Estimates for ideal, clean interfaces

Compound; Functional; Remark; Ideal work of separation [J/m²]
film of YbSi₂(101̄1) on CuGaSe₂(110); ML-estimated r2SCAN+rVV10; this method failed a lab check: work of separation; 1.21
film of CuAl(001) on LaSF(001); ML-estimated r2SCAN+rVV10; this method failed a lab check: work of separation; 1.14
film of LuPd(100) on Nb₃Au(100); ML-estimated r2SCAN+rVV10; -; 3.47
La(001) on top of MgF₂(110); ML-estimated r2SCAN+rVV10; this method failed a lab check: a work of adhesion's change between two substrates; 0.7
film of InOF(101) on PbSe(110); ML-estimated r2SCAN+rVV10; -; 0.76
P3221 SiO2(10-10) on Pnma TlAgTe(100); ML-estimated r2SCAN+rVV10; -; 1.16
film of Ta₂Si(101) on OsP₂(010); ML-estimated r2SCAN+rVV10; this method failed a lab check: work of separation; 3.41
film of PdHg(101) on Rb₂HgO₂(101); ML-estimated r2SCAN+rVV10; this method failed a lab check: work of separation; 0.47
Nb(110) on top of diamond-structured C(111); ML-estimated r2SCAN+rVV10; this method failed its lab check; 2.98
film of hexagonal C(0001) on MnTe(101̄2); ML-estimated r2SCAN+rVV10; this method failed a lab check: work of separation; 0.29
film of monoclinic MoO₂(101̄) on Re(101̄1); ML-estimated r2SCAN+rVV10; -; 3.47
film of Hf(101̄0) on Nb₆C₅(111̄); ML-estimated r2SCAN+rVV10; -; 5.61
film of Ta₂B(211) on CaO(100); ML-estimated r2SCAN+rVV10; this method failed a lab check: work of separation; 1.13
film of TiGe₂(001) on Co₂MnSn(111); ML-estimated r2SCAN+rVV10; -; 3.88
film of NiSi(011) on InBi(001); ML-estimated r2SCAN+rVV10; -; 1.03
Fm-3m Co(100) on Pm-3n Mo3Ga(111); ML-estimated r2SCAN+rVV10; -; 4.31
film of ScGe₂(010) on NbTe₂(201̄); ML-estimated r2SCAN+rVV10; -; 1.38
Pm-3m LaPb3(111) on P63/mmc Sm(0001); ML-estimated r2SCAN+rVV10; -; 1.87
film of CoGa(110) on Co₂FeAl(110); ML-estimated r2SCAN+rVV10; -; 4.65
Pm-3m YAg(110) on Pa-3 PdAs2(110); ML-estimated r2SCAN+rVV10; -; 2.7
Ru(0001) on top of rutile-structured TiO₂(101); ML-estimated r2SCAN+rVV10; this method failed a lab check: a work of adhesion's change between two substrates; 1.73
Fdd2 PtF4(010) on R-3 NaBiO3(0001); ML-estimated r2SCAN+rVV10; -; 0.72
film of Pt₂Si(100) on KF(100); ML-estimated r2SCAN+rVV10; this method failed a lab check: work of separation; 0.41
film of PbSe(100) on BaBr₂(100); ML-estimated r2SCAN+rVV10; -; 0.29
film of Zr₅Te₄(110) on α-W(111); ML-estimated r2SCAN+rVV10; -; 2.13
Mg(0001) on top of VC(110); ML-estimated r2SCAN+rVV10; this method has passed no lab check, and failed one on pairs that react; 3.2
film of TiC(100) on MoP(101̄0); ML-estimated r2SCAN+rVV10; -; 1.61
film of AgAuF₄(100) on AgCl(100); ML-estimated r2SCAN+rVV10; -; 0.58
Fm-3m ScSb(100) on P21/c HfO2(10-1); ML-estimated r2SCAN+rVV10; this method failed a lab check: work of separation; 1.05
Fm-3m CeO2(111) on Fm-3m PbTe(100); ML-estimated r2SCAN+rVV10; -; 0.56
film of TaRu(110) on Ti₆O(0001); ML-estimated r2SCAN+rVV10; -; 4.9
P63mc GaN(11-20) on Pm-3m TlCl(100); ML-estimated r2SCAN+rVV10; -; 0.47